Learned estimates of DFT results for real and hypothetical materials (not simulated directly)

formula, symmetry, system, method, result
ScCuZn, #194, -, ML-r2SCAN, predicted electronic band gap 0.00 eV
ZrO2, P42/nmc, (102) surface, an ML model of the study of adsorption in HSE06+D4 (starting from r2SCAN's structures), CO adsorption energy (HSE06+D4) -0.54 eV
WSb, #109, -, ML-r2SCAN, B0 155 GPa
silver antimony selenide, #141, (103) surface plane, ML-r2SCAN, γ_surf 0.23 J/m²